# Machine-learning estimates for possibly hypothetical materials (not simulated directly)

With ML-r²SCAN, we obtain for monoclinic Mg3ZrO5 (P2_1/c) an E_coh per atom of 5.96 eV per atom.

Calculations on Li2YPuO6 (R-3) with ML-r²SCAN yield an incompressibility K of 98 GPa.

Calculations on the NaTaO3(120) (orthorhombic perovskite structure)–Ga(010) interface with ML-r2SCAN+rVV10 (remark: this method failed a lab check) yield a Young–Dupré contact angle of 117 °.

With ML-r²SCAN, we obtain for monoclinic ordered SmAl2.25Ga0.75O6 (C2/c) (calculated at 300 K) a median phonon lifetime (heat-carrying modes) of 7.8 ps.

Calculations on the B2O3(01−11) (trigonal boria structure)–Pb(001) interface with ML-r2SCAN+rVV10 yield an interlayer distance at the interface of 3.16 Å.

With ML-r2SCAN+rVV10, we obtain for monoclinic Ba2SrSnS4 (Cm) an E_coh per atom of 4.70 eV per atom.

With ML-r²SCAN, we obtain for Mg2GaVN4 (Pmn21) (at 300 K) a lattice thermal conductivity κ_l in the c direction of 48 W/mK.

With ML-r²SCAN, we obtain for Zr8MnFe8CoGe16 (Cm) a C44 of 78.3 GPa.